Approximate values from a learned model for materials that may not exist (not calculations).

a RbDyO2(10-14)/BaSnO3(100) junction was studied in ML-r2SCAN+rVV10 with HSE06 band edges (remark: 4f levels left out), where its conduction-band offset (RbDyO2 minus BaSnO3) equals 2.90 eV.
Within ML-r2SCAN+rVV10 with HSE06 band edges, a PbS(100)/BeO(11-20) junction is found to have a conduction-band offset (PbS minus BeO) of -5.33 eV.
Within ML-r2SCAN+rVV10 with HSE06 band edges, a Mg3NF3(100)/LaCuO2(01-12) junction, fit 2 is found to have a conduction-band offset (Mg3NF3 minus LaCuO2) of 1.24 eV.
C2/c LuNbO4(010) on Ia-3 Lu2O3(100) was studied in ML-r2SCAN+rVV10 with HSE06 band edges, where its conduction-band offset (LuNbO4 minus Lu2O3) equals -1.38 eV.
a SrTe(100)/TaON(11-1) junction was studied in ML-r2SCAN+rVV10 with HSE06 band edges, where its conduction-band offset (SrTe minus TaON) equals 1.06 eV.
a SrCN2(11-20)/CsHgF3(100) junction was studied in ML-r2SCAN+rVV10 with HSE06 band edges, where its conduction-band offset (SrCN2 minus CsHgF3) equals 3.59 eV.
C2/m SrBi2O4(100) on Fm-3m PbTe(100) was studied in ML-r2SCAN+rVV10 with HSE06 band edges, where its conduction-band offset (SrBi2O4 minus PbTe) equals 1.83 eV.
Within ML-r2SCAN+rVV10 with HSE06 band edges, a SrSe(100)/Bi2O2Te(101) junction is found to have a conduction-band offset (SrSe minus Bi2O2Te) of 2.05 eV.
Within ML-r2SCAN+rVV10 with HSE06 band edges, a TiS3(10-1)/Cu3TaS4(100) junction is found to have a conduction-band offset (TiS3 minus Cu3TaS4) of -1.65 eV.
a BaSe(100)/DyCl3(021) junction was studied in ML-r2SCAN+rVV10 with HSE06 band edges (remark: 4f levels left out), where its conduction-band offset (BaSe minus DyCl3) equals 1.41 eV.
Within ML-r2SCAN+rVV10 with HSE06 band edges, a LaBr3(10-10)/AlN(10-10) junction is found to have a conduction-band offset (LaBr3 minus AlN) of -1.88 eV.
Within ML-r2SCAN+rVV10 with HSE06 band edges, a cubic ZnS(110)/InPO4(010) junction is found to have a conduction-band offset (ZnS minus InPO4) of 0.88 eV.